* FePt on top of a-HfO2: ML-r²SCAN (remark: a learned potential made the glass) unrelaxed W_sep 1.86 J/m2
* amorphous Al0.37Si0.22Ba0.22Mg0.19O1.06N0.23: ML-r²SCAN with HSE06's shift (remark: a learned potential made the glass; this method failed a lab check) predicted Tauc gap 4.58 eV
* C2RhU2 in I4/mmm: ML-r²SCAN, quasi-harmonic to first order mean linear thermal expansion coefficient at 300 K from r2SCAN 6.7 ×10⁻⁶ K⁻¹
* AlPSb (Sb fraction 0.9375)/HgMgSe (Hg fraction 0.125) heterojunction, (001) orientation, at the in-plane lattice constant of Zn0.625Cd0.375Se: ML-HSE06 with spin–orbit coupling (remark: this method failed a lab check) valence band offset of AlP0.0625Sb0.9375 with respect to Hg0.125Mg0.875Se 1.98 eV
* Se4SrTc2 in Pnnm, (010)-oriented surface: ML-r²SCAN E_vac − E_VBM 2.41 eV
* Zn4Al2As3I5 in Pmm2, (010) surface: ML-r²SCAN E_vac − E_VBM 5.58 eV
* Bi2P2Se6 in P21/c, at a temperature of 300 K: ML-r²SCAN+rVV10 lattice thermal conductivity without isotope scattering 0.78 W m⁻¹ K⁻¹
* aluminum bromide (AlBr3) in Pm-3m: ML-r²SCAN optical permittivity ε_opt 3.83
* TiTaCAs in P-6m2: ML-r²SCAN predicted band gap Eg 0.00 eV
* C9H7NOS2 in P21/c, H_i defect: ML-r²SCAN with HSE06 band edges (remark: further charges may be stable) trap level Et − Ev (0/+1) 1.38 eV
* AcNO2Ti in I212121, neutral Va_N defect, in the nitrogen-rich limit: ML-r²SCAN E_form 3.02 eV
* CaN2Zr in R-3m: ML-HSE optical permittivity ε_opt 7.54
* BiK2Sn in Pbcm, (010)-oriented surface: ML-RPBE RPBE-calculated oxygen adsorption energy ΔE_O* 0.26 eV
* RbSe2Y in R-3m: ML-r²SCAN+rVV10 average electron effective mass 0.52 m0
* lanthanum (La) in P63/mmc, dilute limit of Se doping: ML-r²SCAN solution enthalpy referenced to the pure solute element -2.59 eV
* Zr(SeO4)2 in Pnma: ML-HSE optical permittivity ε_opt 3.09